Formula  Space group  System  Functional  Remark  Result
sodium holmium oxide (Na3HoO3)  No. 14  (110) slab  ML-DFT-r2SCAN  -  surface energy 0.7 J/m2
amorphous SiO2/HfO2 with an oxide layer of 75% Gd and 25% C  -  -  ML-DFT-r2SCAN  a learned potential made the glass; this method failed a lab check; the HfO2 is largely crystalline  threshold shift -0.45 V
amorphous strontium-tellurium-selenium-sulfur (20 at.% Sr, 22 at.% Te, 16 at.% Se and 42 at.% S)  -  -  ML-r2SCAN+rVV10  a learned potential made the glass  Young's modulus 23 GPa
magnesium cobalt oxide (Mg7Co8O8)  No. 115  -  ML-DFT-r2SCAN  -  shear modulus 90 GPa
strontium indium rhodium oxide (Sr3InRhO6)  No. 167  -  ML-DFT-r2SCAN  without LO-TO splitting  highest zone-center phonon frequency 588 cm-1
rhombohedral BiAlO3 (11-20) covered by Cu3Au-type NbIr3 (110)  -  -  ML-r2SCAN+rVV10 with HSE06 band edges  this method failed a lab check  electron barrier 1.3 eV
BaSr intermetallic  No. 166  -  ML-DFT-r2SCAN  -  phonon-limited resistivity at 300 K 44 μΩ cm
copper zinc indium sulfide (CuZn2InS4)  No. 26  -  ML-HSE06 with spin-orbit coupling where it matters, averaged at 300 K, over all directions  -  mean hole mass in HSE06 1.1 mₑ
Ta6AlBi intermetallic  No. 200  (210) slab  ML-DFT-PBEsol  -  surface energy 2.1 J/m2
Cu4Al6Be2Ca6O19  No. 82  (310) slab  ML-r2SCAN+rVV10  -  ionization energy 3.8 eV
In2Cd10CaTe6Se8  No. 9  carriers: holes  ML-HSE06 with spin-orbit coupling where it matters, averaged at 300 K, over all directions  -  mean hole mass in HSE06 0.7 mₑ
SePtSn  No. 216  -  ML-DFT-r2SCAN  -  hole mass 0.4 m_e
ZrPtBa3Se4S2  No. 9  (20-1) slab  ML-DFT-r2SCAN  -  surface energy 0.4 J/m2
tetragonal Zn3P2 (100) on a L12 ThRh3 (100) substrate  -  -  ML-r2SCAN+rVV10  this method failed a lab check  work of separation 3.6 J/m²
Ca2GeN2  No. 139  (110) slab  ML-DFT-r2SCAN  -  work function 3.2 eV
In0.5Al0.125Ga0.375As/In0.75Al0.25As0.5P0.5 interface, strained to InP (001)  -  -  ML-HSE06 with spin–orbit coupling  this method failed a lab check  hole barrier from the first layer into the second 0.3 eV